Machine-learning estimates, not calculations

We ran ML-predicted HSE on an Ag–Be defect pair (AgC–BeC) in 4H-carborundum (space group #186) and found that its E_bind (isolated defects minus complex) for (Ag_C–Be_C)^{2-} formed from Ag_C^{1-} + Be_C^{1-} is 1.24 eV.

When interstitial Hf (Hf_i) diffusion in ZrO2 (zirconium(IV) oxide) (space group #137) (tetragonal, 4+ charge state) is calculated with estimated r²SCAN, the migration barrier is 2.76 eV.

We ran ML-estimated r²SCAN on Bi migration by the interstitial mechanism in GaN (space group P63mc) (wurtzite, charge +1) and found that its migration barrier is 1.45 eV.

We ran ML-predicted HSE on a Be–F defect pair (BeSi–FO) in Si2N2O (disilicon dinitride oxide) (space group #36) (remark: shallow levels aren't counted) and found that its (1-/0) thermodynamic transition level above the valence band edge is 0.74 eV.

We ran ML-HSE on a C–C defect pair (C_P–C_i) in GaP (gallium monophosphide) and found that its E_bind (isolated defects minus complex) for (C_P–C_i)^{0} formed from C_P^{1-} + C_i^{1+} is 1.75 eV.

We ran ML-estimated HSE on an In–Zr defect pair (InSn–ZrSn) in α-tin(II) oxide (space group #129) and found that its E_bind (isolated defects minus complex) for EF at the VBM is 0.02 eV.

We ran estimated HSE on a Ga–Na defect pair (GaSi–NaSi) in low quartz (silicon(IV) oxide) and found that its E_bind (isolated defects minus complex) for EF at the VBM is 1.54 eV.

When a vacancy–Be defect pair (V_O–Be_i) in theta-aluminum(III) oxide is calculated with ML-HSE (remark: shallow levels aren't counted), the (1+/2+) thermodynamic transition level above the valence band edge is 4.73 eV.

We ran ML-HSE on C on Al's site next to interstitial vanadium (V, which isn't a vacancy) in wurtzite AlN (space group P63mc) (remark: shallow levels aren't counted) and found that its (2+/3+) thermodynamic transition level below the conduction band edge is 3.86 eV.

When C on O's site next to interstitial Be in cubic Y2O3 (space group Ia-3) is calculated with ML-predicted HSE (remark: shallow levels aren't counted), the (0/1+) thermodynamic transition level above the valence band edge is 2.76 eV.

When Y on Hf's site next to interstitial N in monoclinic HfO2 (space group P21/c) is calculated with estimated HSE, the E_bind (isolated defects minus complex) for (Y_Hf–N_i)^{2-} formed from Y_Hf^{1-} + N_i^{1-} is -0.04 eV.

When S migration by the interstitial mechanism in WSe2 (space group P63/mmc) (bulk 2H, charge +2) is calculated with estimated r²SCAN, the migration barrier is 1.09 eV.

When C on Te's site next to interstitial Cl in zinc-blende CdTe (space group F-43m) is calculated with surrogate HSE, the E_bind (isolated defects minus complex) for neutral defects is 1.08 eV.

When a Si–W defect pair (SiSn–WSn) in rutile tin(IV) oxide (space group #136) is calculated with ML-predicted HSE, the E_bind (isolated defects minus complex) for (Si_Sn–W_Sn)^{2+} formed from Si_Sn^{0} + W_Sn^{2+} is 0.39 eV.

We ran ML-estimated HSE on Cd on Cu's site next to a vacancy of O in Cu2O (space group Pn-3m) (remark: shallow levels aren't counted) and found that its (1-/0) thermodynamic transition level above the valence band edge is 1.93 eV.

When a C–Y defect pair (CO–YBe) in wurtzite beryllium monoxide (space group #186) is calculated with ML-HSE (remark: shallow levels aren't counted), the (0/1+) thermodynamic transition level above the valence band edge is 3.56 eV.